Surrogate-model predictions

Pnma Ni2Si(101) on P-3m1 SrMg2Sb2(10-11)
functional: estimated r²SCAN+rVV10
remark: this method failed a lab check: work of separation
interfacial work of separation: 1.5 J m-2

RbHoS₂ (0001) on a Bi₂O₂S (021) substrate
functional: estimated r²SCAN+rVV10
interfacial work of separation: 0.5 J m-2

Au (001) bonded to LaGaO₃ (100) (orthorhombic perovskite structure)
functional: estimated r²SCAN+rVV10
remark: this method failed a lab check: a work of adhesion's change between two substrates
interfacial work of separation: 1 J m-2

Cs (110) on a Na₃P (10-10) substrate
functional: estimated r²SCAN+rVV10
remark: this method failed a lab check: work of separation
interfacial work of separation: 0.2 J m-2

Ca (100) on a Ta₃N₅ (001) substrate
functional: estimated r²SCAN+rVV10
remark: this method failed a lab check: work of separation
interfacial work of separation: 2.4 J m-2

I41/amd Sn(100) on R-3c NaNO3(11-20)
functional: estimated r²SCAN+rVV10
remark: this method failed a lab check: work of separation
interfacial work of separation: 0.3 J m-2

IrO₂ (110) on a LaZn (110) substrate
functional: estimated r²SCAN+rVV10
interfacial work of separation: 4.3 J m-2

C2/m NbAs2(001) on Fm-3m CaF2(111)
functional: estimated r²SCAN+rVV10
remark: this method failed a lab check: work of separation
interfacial work of separation: 0.7 J m-2

P-3m1 TiSe2(0001) on P213 PtAl(111)
functional: estimated r²SCAN+rVV10
interfacial work of separation: 1.1 J m-2

R-3m Bi(0001) on Cmcm TaB(001)
functional: estimated r²SCAN+rVV10
interfacial work of separation: 1.7 J m-2

CuAu (101) on a Pt₅Se₄ (001) substrate
functional: estimated r²SCAN+rVV10
interfacial work of separation: 1.6 J m-2

Cmcm TaB(001) on P42/mnm MgF2(100)
functional: estimated r²SCAN+rVV10
remark: this method failed a lab check: work of separation
interfacial work of separation: 1.1 J m-2

Sb₂Te (0001) on a Ni₂In₃ (0001) substrate
functional: estimated r²SCAN+rVV10
interfacial work of separation: 1.3 J m-2

MgAu (110) on a Zr₂InN (0001) substrate
functional: estimated r²SCAN+rVV10
interfacial work of separation: 2.9 J m-2

PtCoO₂ (0001) on a GeAsSe (001) substrate
functional: estimated r²SCAN+rVV10
remark: this method failed a lab check: work of separation
interfacial work of separation: 2.7 J m-2

P-421m AgYTe2(001) on R-3c AlF3(01-12)
functional: estimated r²SCAN+rVV10
interfacial work of separation: 0.9 J m-2

P-31m Ta2N(10-10) on I-4 ZnGa2S4(100)
functional: estimated r²SCAN+rVV10
remark: this method failed a lab check: work of separation
interfacial work of separation: 2.1 J m-2

WN (10-10) on a HgIn (01-12) substrate
functional: estimated r²SCAN+rVV10
interfacial work of separation: 0.9 J m-2

Mn₂Au (001) on a CsPbF₃ (100) substrate
functional: estimated r²SCAN+rVV10
remark: this method failed a lab check: work of separation
interfacial work of separation: 1.1 J m-2

LaSe (100) on an Y₃Ge₅ (001) substrate
functional: estimated r²SCAN+rVV10
interfacial work of separation: 1.3 J m-2

TaB₂ (10-11) on an InTe (111) substrate
functional: estimated r²SCAN+rVV10
interfacial work of separation: 1.2 J m-2

RuAl (110) on a Sb₂Te (0001) substrate
functional: estimated r²SCAN+rVV10
interfacial work of separation: 1.8 J m-2

InBi (001) on an Al (111) substrate
functional: estimated r²SCAN+rVV10
interfacial work of separation: 0.7 J m-2

MoB (001) on a BaCl₂ (100) substrate
functional: estimated r²SCAN+rVV10
remark: this method failed a lab check: work of separation
interfacial work of separation: 0.7 J m-2